Machine-learning estimates, not calculations

Zr5Te4(100) [I4/m]/ZnGeAs2(110) [I-42d] by estimated r2SCAN+rVV10 (remark: this method failed a lab check: work of separation) -> work of separation per unit area 1.01 J m⁻²
Ba(110)/ZrO2-terminated BaZrO3(001) stack by estimated r2SCAN+rVV10 (remark: this method failed a lab check: a work of adhesion's change between two substrates) -> interface separation energy 1.25 J m⁻²
LaCd(100) [Pm-3m]/RbTmS2(10-11) [R-3m] by estimated r2SCAN+rVV10 (remark: this method failed a lab check: work of separation) -> work of separation per unit area 1.29 J m⁻²
P4/mmm TiAl(001) on P-6m2 WC(11-20) by estimated r2SCAN+rVV10 -> work of separation per unit area 5.71 J m⁻²
Im-3m V(100) on Pnma PtGe(011) by estimated r2SCAN+rVV10 -> work of separation per unit area 3.39 J m⁻²
Bi2O2Te(103) [I4/mmm]/PbCl2(001) [Pnma] by estimated r2SCAN+rVV10 -> work of separation per unit area 0.4 J m⁻²
Co(0001)/ZnF2(110) stack by estimated r2SCAN+rVV10 (remark: this method failed a lab check: a work of adhesion's change between two substrates) -> interface separation energy 0.73 J m⁻²
Mg(0001)/NiGe(210) stack by estimated r2SCAN+rVV10 (remark: this method has passed no lab check, and failed one on pairs that react) -> interface separation energy 1.87 J m⁻²
Bi2Te2Se(0001) [R-3m]/ZnV2O6(201) [C2/m] by estimated r2SCAN+rVV10 -> work of separation per unit area 0.29 J m⁻²
HgIn(11-20) [R-3m]/Na(100) [Im-3m] by estimated r2SCAN+rVV10 -> work of separation per unit area 1.22 J m⁻²
ZrRh3(110) [Pm-3m]/ScAl3(100) [Pm-3m] by estimated r2SCAN+rVV10 -> work of separation per unit area 5.21 J m⁻²
Co(100) [Fm-3m]/Pt2B(0001) [P6_3/mmc] by estimated r2SCAN+rVV10 -> work of separation per unit area 4.16 J m⁻²